Ba4PbTi2O10 (Pnnm) by ML-r2SCAN → polaronic binding energy of a conduction electron 165 meV
BaYAgS3 (Cmcm) by ML-r2SCAN → polaronic binding energy of a conduction electron 61 meV
SnGa2O3F2 (P31m) by ML-r2SCAN → polaronic binding energy of a conduction electron 140 meV
SrCa2S3 (P-3m1) by ML-r2SCAN+rVV10 and r2SCAN → polaronic binding energy of a conduction electron 67 meV